Estimates, from a fitted model

Columns: ML-estimated lattice parameter c [Å]; ML-estimated bulk modulus [GPa]; ML-estimated linear thermal expansion coefficient [10⁻⁶/K]; ML-estimated thermal conductivity [W m⁻¹ K⁻¹]
K2PdN2 [#164] is 7.09, 36.8, 26, 3.36
LaNi3.28Mn1.72 [#191] is 4.142, 97, 12, 17.3
Al2Sb3H3O9 [#176] is 7.46, 43.1, 13, 2.40
ScCdAl [#190] is 5.05, 80, 14, 11.9
Ge2Os2Pd [#139] is 7.80, 207, 10, 9.0
LaPr3(RhP)8 [#139] is 11.13, 143, 12, 11.6
LaPtGe0.7Si0.3 [#109] is 16.27, 129, 11, 4.59
Ba8Re2Mo3O24 [#166] is 24.37, 70, 14, 1.38
K2Fe(SO3)2 [#166] is 14.15, 45.4, 20, 2.24
GeO2Zr2 [#139] is 12.23, 154, 10, 10.6
Ti0.8Hf0.2 [P63/mmc] is 4.980, 101, 7.8, 16.8
ScRu2Ge4 [#139] is 7.89, 148, 11, 5.0
KScMo3O8 [#156] is 9.57, 154, 9, 5.5
GdCu3(OH)6Br3 [#164] is 6.73, 37.9, 15, 2.11
ZnNiCl4 [#109] is 14.92, 26.2, 20, 1.60
MnB2Mo2 [#127] is 3.204, 272, 7.6, 31.9
KBa3Ca4V6.9As0.1Cu3O28 [#186] is 10.04, 71, 8, 1.87
RbEr(SO4)2 [#164] is 9.24, 34.4, 20, 1.92
SiTi4O8I4 [#114] is 8.52, 39.1, 14, 1.75
Nb2As0.9Se0.1B [#194] is 12.32, 195, 7.9, 25.7
CsNdSe2 [R-3m] is 25.25, 36.3, 16, 1.62
BaCsSb [#194] is 10.49, 17.5, 24, 0.64
NaGa6H30C6IN12 [R-3] is 11.05, 15.6, 26, 1.86
K2Ir2Pd [P-3m1] is 7.80, 51, 20, 22.4